Please note that all values here are machine-learned estimates of the indicated method's results, not actual calculations or measurements. Some random noise has been added.

For a system consisting of substitutional Sn placed at the W$_{2}$B-on-Ge(110) interface (remark: an idealized interface), the surrogate DFT-r2SCAN best-site segregation energy is -0.5 eV.
Within the surrogate DFT-HSE06 approximation, the E_b (positive if bound) for neutral pair from neutral constituents for a defect pair of an interstitial hydrogen atom and magnesium on a lattice site (H_i–Mg_Si) in Si takes the value about 2.0 eV.
The surrogate DFT-r2SCAN data give the relaxed adhesion energy (work per area to split the interface, minimized over which surface keeps the impurity) for a film of K(110) on rock salt-structured TaN(110) with an amount of B equivalent to 2.17 ML at the interface (remark: not checked against measurements) as about 0.93 J m⁻².
In the surrogate r²SCAN+rVV10 description of Rh(111) on Li$_{2}$O(111) with N at 1/2 monolayer coverage where the two meet (remark: this method failed a lab check: a work of adhesion's change between two substrates), the interfacial work of separation is 1.0 J m⁻².
In surrogate DFT-r2SCAN, the bulk-to-interface segregation energy associated with Ag at an interstitial site at the interface that SiGe(001) forms with Y$_{3}$Si$_{5}$ (remark: an idealized interface) is -2.1 eV.
At the surrogate DFT-r2SCAN level, the minimum segregation energy (interface minus semiconductor interior, at the most favourable site) for S at an interstitial site at the junction of Tl (hcp) and SiGe(110) (remark: an idealized interface) is about -3.5 eV.
If surrogate DFT-r2SCAN is used for one Ag atom in an interstitial position at the plane of contact between amorphous SiO$_{2}$ and SiGe$_{3}$(001) (remark: an idealized interface; a learned potential made the glass), the resulting bulk-to-interface segregation energy is -1.1 eV.
If surrogate DFT-HSE06 is used for the chromium-tungsten pair (Cr_Mo–W_i) in 2H-molybdenum disulfide, the resulting binding energy (positive if they attract) (between neutral defects) is 1.22 eV.
The surrogate DFT-r2SCAN number for the solute segregation energy (energy with the dopant at its preferred interface site less that with it in the semiconductor) of the In-on-Ge substitution sitting between the Ru film and the Ge(001) surface (remark: an idealized interface) is -1.2 eV.
